Approximate values from a learned model for possibly hypothetical materials

* amorphous Ge52Te48: ML-r2SCAN+D3 (remark: a learned potential made the glass) predicted gap without tail states 0.98 eV
* cubic SrTiO3(100) covered by tetragonal CdZnTe2(100) [zincblende (110)], fit 3: ML-r2SCAN+rVV10 with HSE06 band edges valence offset (film less substrate) 2.35 eV
* strontium indium rhodium oxide (Sr3InRhO6) (space group R-3c), Ga_O center: ML-HSE (remark: further charges may be stable) transition level above valence band (0/-1) 2.23 eV
* cadmium beryllium gallium sulfide (Cd27Be6Ga2S35) (space group P1): ML-HSE06+D3 predicted band gap 1.13 eV
* Ba3Pt gate electrode on SiO2: ML-r²SCAN (remark: a learned potential made the glass; this method failed a lab check) effective work function 2.79 eV
* CH5PO3N2 (space group P-1): ML-HSE electronic permittivity 2.47
* InSe monolayer on a Mo(100) electrode: ML-r2SCAN+rVV10 with HSE06 band edges (remark: this method failed a lab check) electron barrier 1.05 eV
* magnesium zinc selenide (MgZn3Se4) (space group P-4m2), V_Se⁰ center, Se-rich: ML-r²SCAN defect formation energy 3.96 eV